Values estimated by a neural network for known or invented materials

[ML-r²SCAN+rVV10 with HSE06 band edges] Cr(110) on CaO(001) (rock salt structure): φBn = 2.04 eV
[ML-r²SCAN+rVV10 with HSE06 band edges] V(110)/Bi2O3(010) (bismite structure) interface: φBn = 0.94 eV